Machine-learning estimates for possibly hypothetical materials (not simulated directly):

ML-DFT-r2SCAN gives amorphous SrO-Al2O3-Ta2O5-SiO2 (molar ratio 67.1:15.5:8.7:8.7) (remark: a learned potential made the glass) a formation energy of -3.19 eV/atom.

ML-DFT-r2SCAN predicts that amorphous Si69Ta20Y11 oxide (remark: a learned potential made the glass) has a formation energy of -3.01 eV/atom.

ML-DFT-r2SCAN predicts that amorphous MgO-Al2O3-SiO2 (molar ratio 48.2:17.6:34.1) (remark: a learned potential made the glass) has a formation energy of -2.98 eV/atom.

ML-r2SCAN+D3 predicts that amorphous Se43S37As12Si8 (remark: a learned potential made the glass) has a formation energy of -0.09 eV/atom.

ML-DFT-r2SCAN predicts that amorphous SiO2-La2O3 (molar ratio 81:19) (remark: a learned potential made the glass) has a formation energy of -3.19 eV/atom.

ML-DFT-r2SCAN predicts that amorphous Si0.56Al0.44O0.93N0.57 (remark: a learned potential made the glass) has a formation energy of -2.21 eV/atom.

ML-DFT-r2SCAN predicts that amorphous Ga2O3-SiO2-Ta2O5-MgO (molar ratio 29.7:43.5:15.2:11.6) (remark: a learned potential made the glass) has a formation energy of -2.70 eV/atom.

ML-r2SCAN+D3 predicts that amorphous Te59As23Sb18 (remark: a learned potential made the glass) has a formation energy of 0.07 eV/atom.

ML-DFT-r2SCAN gives amorphous Sb85Ti15 oxynitride with 27% N (remark: a learned potential made the glass) a formation energy of -1.44 eV/atom.

ML-r2SCAN+D3 predicts that amorphous Se42Te31Si27 (remark: a learned potential made the glass) has a formation energy of -0.20 eV/atom.

ML-r2SCAN+D3 gives amorphous Te70Ge21Ga9 (remark: a learned potential made the glass) a formation energy of -0.01 eV/atom.

ML-DFT-r2SCAN gives amorphous SiO2-Al2O3-Y2O3 (molar ratio 56.1:23.7:20.1) (remark: a learned potential made the glass) a formation energy of -3.24 eV/atom.

ML-DFT-r2SCAN predicts that amorphous La0.65Si0.35O0.91N0.51 (remark: a learned potential made the glass) has a formation energy of -2.67 eV/atom.

ML-r2SCAN+D3 gives amorphous Ge56As25Si19 (remark: a learned potential made the glass) a formation energy of -0.16 eV/atom.

ML-DFT-r2SCAN predicts that amorphous Sc66Si31Ti3 oxide (remark: a learned potential made the glass) has a formation energy of -3.39 eV/atom.

ML-DFT-r2SCAN gives amorphous Al2O3-Ta2O5-Y2O3 (molar ratio 64:23:13) (remark: a learned potential made the glass) a formation energy of -3.16 eV/atom.

ML-DFT-r2SCAN gives amorphous Si91Al9 oxynitride with 19% N (remark: a learned potential made the glass) a formation energy of -2.49 eV/atom.

ML-r2SCAN+D3 gives amorphous Se47As36Sb14Si3 (remark: a learned potential made the glass) a formation energy of -0.06 eV/atom.

ML-r2SCAN+D3 predicts that amorphous Sb27Se40Te33 (remark: a learned potential made the glass) has a formation energy of -0.05 eV/atom.

ML-DFT-r2SCAN gives silicon scandium oxynitride glass (Sc/(Si+Sc) = 0.19, N/(N+O) = 0.35) (remark: a learned potential made the glass) a formation energy of -2.31 eV/atom.

ML-DFT-r2SCAN predicts that amorphous As55Sr45 oxynitride with 27% N (remark: a learned potential made the glass) has a formation energy of -2.04 eV/atom.

ML-DFT-r2SCAN gives amorphous Si0.48La0.34Al0.18O0.89N0.57 (remark: a learned potential made the glass) a formation energy of -2.49 eV/atom.

ML-DFT-r2SCAN gives amorphous Si0.86Y0.1La0.04O1.2N0.49 (remark: a learned potential made the glass) a formation energy of -2.40 eV/atom.

ML-r2SCAN+D3 predicts that amorphous Se57Sb20Ge15Ga8 (remark: a learned potential made the glass) has a formation energy of -0.27 eV/atom.

ML-DFT-r2SCAN gives amorphous Al2O3-SiO2-TiO2 (molar ratio 38.9:52.8:8.3) (remark: a learned potential made the glass) a formation energy of -3.03 eV/atom.

ML-DFT-r2SCAN predicts that amorphous Si0.52Mg0.48O1.09N0.29 (remark: a learned potential made the glass) has a formation energy of -2.50 eV/atom.

ML-DFT-r2SCAN gives amorphous Al48Mg33Si19 oxide (remark: a learned potential made the glass) a formation energy of -3.02 eV/atom.

ML-r2SCAN+D3 gives amorphous S83Ga9Ge8 (remark: a learned potential made the glass) a formation energy of -0.14 eV/atom.

ML-r2SCAN+D3 gives amorphous Sb47Se45Si8 (remark: a learned potential made the glass) a formation energy of -0.14 eV/atom.

ML-DFT-r2SCAN predicts that amorphous Si68Mg18Al14 oxide (remark: a learned potential made the glass) has a formation energy of -2.94 eV/atom.

ML-DFT-r2SCAN gives amorphous Si76Al13Sr11 oxide (remark: a learned potential made the glass) a formation energy of -3.00 eV/atom.

ML-r2SCAN+D3 gives amorphous Se33Te31Si30Ga6 (remark: a learned potential made the glass) a formation energy of -0.21 eV/atom.